RuSe in Pmma by ML-r2SCAN+rVV10 => cohesive energy including spin-orbit coupling 4.74 eV per atom
TaNbAgIrRhPb$_2$ in P4mm by ML-r²SCAN => cohesive energy including spin-orbit coupling 4.79 eV per atom
CuMnTeS in P3m1 by ML-r²SCAN => cohesive energy including spin-orbit coupling 3.51 eV per atom
CoRh$_6$Ir in I4/mcm by ML-r²SCAN => cohesive energy including spin-orbit coupling 5.31 eV per atom
Ag3NbTe2S2 in Cmm2 by ML-r2SCAN+rVV10 => cohesive energy including spin-orbit coupling 3.74 eV per atom
CsAgHfTe$_3$ in P2$_1$/m by ML-r2SCAN+rVV10 => cohesive energy including spin-orbit coupling 3.77 eV per atom
ZrNi$_6$Mg in R$\bar{3}$m by ML-r²SCAN => cohesive energy including spin-orbit coupling 4.60 eV per atom
TiMo$_2$Al in Fm$\bar{3}$m by ML-r²SCAN => cohesive energy including spin-orbit coupling 5.04 eV per atom